Calculated results with some random noise added

## monoclinic HfO2 (P21/c), In on Hf's site next to Sn on Hf's site
approximate HSE06 results
binding energy (positive if they attract) (In_Hf(0) + Sn_Hf(0) → In_Hf–Sn_Hf(0)): 0.72 eV